In place of calculations or measurements, all entries below give a machine-learned model's estimate of what the named method would yield. Some random noise has been added.

Using ML-predicted DFT-r2SCAN, we find that the best-site segregation energy (interface minus semiconductor interior) for an interface between Ta5Si3 and Si(111) containing substitutional Mg on the Si site (remark: an idealized interface) is -2.7 eV.
For the segregation energy (final minus initial energy as the dopant leaves the semiconductor interior for the best interface site) for interstitial Pt located at the Ge(110)/ErSi (CrB type) boundary (remark: an idealized interface), the ML-predicted DFT-r2SCAN value is about -2.2 eV.
Based on ML-predicted DFT-HSE06, the binding energy for neutral pair from neutral constituents (energy cost of separating the pair) for an Au-on-Si substitution next to a Na interstitial defect in zinc-blende Si0.5Ge0.5 (compositionally ordered alloy) is estimated at 1.3 eV.
Modelling a B–Ba defect pair (B_Si–Ba_Si) in diamond cubic silicon with ML-predicted DFT-HSE06, one finds that the binding energy E_b (neutral defects, isolated defects minus complex) is about 1.0 eV.
In the case of substitutional Mn on the Ge site complexed with substitutional Sr on the Si site in zinc-blende Si0.5Ge0.5 (F-43m, No. 216, an ordered alloy), the binding energy E_b for neutral defects (energy cost of separating the pair) from ML-predicted DFT-HSE06 is 1.63 eV.
The ML-predicted DFT-HSE06 functional places the binding energy for neutral pair from neutral constituents (positive means attraction) for a vacancy–magnesium defect pair (V_Si–Mg_Zr) in zircon (O4SiZr) at 2.58 eV.
Next is a Co dopant on an Al site adjacent to a Sc interstitial in θ-Al₂O₃ (C2/m, No. 12), where ML-predicted DFT-HSE06 puts the association energy (> 0 is attractive) for neutral defects at 3.0 eV.
In the case of a vacancy–Zn defect pair (Vac(Si)–Zn(i)) in zinc-blende Si0.5Ge0.5 (F-43m, no. 216, alloy in an ordered configuration), the complex binding energy (isolated defects minus complex) for neutral defects from ML-predicted DFT-HSE06 is about 4.07 eV.
Property: binding energy (positive if they attract) (between neutral defects); system: the Fe_Ge–Mo_i complex in diamond-cubic Ge; ML-predicted DFT-HSE06 value: 2.15 eV.
The ML-predicted DFT-r2SCAN value of the segregation energy (minimum dopant energy over interface sites minus its energy within the semiconductor) for one B atom in place of a host Si atom at the plane of contact between Ti3Pt5 and Si(110) (remark: an idealized interface) is about -0.3 eV.
For the binding energy (positive if they attract) (between neutral defects) for Ag on Sn's site next to N on O's site in rutile SnO2 (P42/mnm), the ML-predicted DFT-HSE06 value is 0.9 eV.
